Estimates, from a fitted model

Columns: ML-estimated volume per atom [Å³]; ML-estimated incompressibility [GPa]
NaFeS2O8, 12.43, 45
CsZnGeClO3, 20.7, 36
Tl2Ge(AsS3)2, 25.3, 22
Cs2VCo2S4, 24.7, 28
CeAl2.92In0.08, 21.2, 76
C5.95Pd0.05H6, 9.56, 6.6
Ce2CdGe2, 24.9, 70
Cs4Cu6S5, 28.7, 21